Surrogate-model predictions

h-BN, yttrium at the boron position paired with zinc at the boron position by surrogate HSE06 -> binding energy (positive if they attract) (Fermi level at mid-gap) 0.16 eV
Si-I, (Zn_Si–Sb_Si) defect complex by ML-estimated HSE06 -> binding energy (positive if they attract) (Fermi level at mid-gap) 1.14 eV
4H-SiC, (Y_C–Mg_C) defect complex by surrogate HSE06 -> binding energy (positive if they attract) (Mg_C(+1) + Y_C(+2) → Mg_C–Y_C(+3)) 1.64 eV
α-Al₂O₃, (Mg_Al–As_O) defect complex by ML-estimated HSE06 -> binding energy (positive if they attract) (between neutral defects) 2.6 eV
monoclinic ZrO2 in P21/c, Cd on Zr's site next to a vacancy of O by ML-estimated HSE06 -> binding energy (positive if they attract) (Cd_Zr(-2) + v_O(+2) → Cd_Zr–v_O(0)) 1.67 eV
HfO2 in Pca21, Ba on Hf's site next to Ni on Hf's site by ML-HSE06 -> binding energy (positive if they attract) (Fermi level at the host's own trapped hole's level) 0.62 eV
zinc-blende GaP in F-43m, Li on Ga's site next to Te on P's site by ML-estimated HSE06 -> binding energy (positive if they attract) (Fermi level at mid-gap) 1.2 eV
tungstenite (WS₂) in P6₃/mmc, no. 194, (Sb_W–Li_W) defect complex by surrogate HSE06 -> binding energy (positive if they attract) (Li_W(0) + Sb_W(-1) → Li_W–Sb_W(-1)) 0.49 eV
InGaZnO₄ in P2/m, no. 10, (Sn_Zn–Nb_Zn) defect complex, an ordered alloy by ML-HSE06 -> binding energy (positive if they attract) (Nb_Zn(+2) + Sn_Zn(+2) → Nb_Zn–Sn_Zn(+4)) -1.1 eV
cubic diamond (C), (Feᵢ–N_C) defect complex by ML-predicted HSE06 -> binding energy (positive if they attract) (Fermi level at the valence band's top) -1 eV
2H-MoS₂ in P6₃/mmc, no. 194, (V_Mo–Cu_Mo) defect complex by surrogate HSE06 -> binding energy (positive if they attract) (Fermi level at the valence band's top) 1.57 eV
zinc-blende Si₀.₅Ge₀.₅ in F4̄3m, no. 216, (Nᵢ–Be_Ge) defect complex, an ordered alloy by surrogate HSE06 -> binding energy (positive if they attract) (Be_Ge(-2) + N_i(+1) → Be_Ge–N_i(-1)) 1.47 eV
diamond-cubic Ge in Fd3̄m, no. 227, (Cᵢ–As_Ge) defect complex by surrogate HSE06 -> binding energy (positive if they attract) (As_Ge(+1) + C_i(0) → As_Ge–C_i(+1)) 0.34 eV
bixbyite In2O3 in Ia-3, Sb on In's site next to a vacancy of In by ML-HSE06 -> binding energy (positive if they attract) (Sb_In(+2) + v_In(-3) → Sb_In–v_In(-1)) 2.49 eV
cubic GaAs, (Se_As–O_As) defect complex by ML-estimated HSE06 -> binding energy (positive if they attract) (between neutral defects) 1.16 eV
CaF2 in Fm-3m, Mg on Ca's site next to Mg on Ca's site by ML-predicted HSE06 -> binding energy (positive if they attract) (Mg_Ca(-1) + Mg_Ca(0) → Mg_Ca–Mg_Ca(-1)) 0.23 eV